Output of a DFT surrogate for possibly hypothetical materials:

Within ML-r2SCAN+U, SrFeMn2O5 (space group #1) is found to have an estimated band gap of 0.58 eV.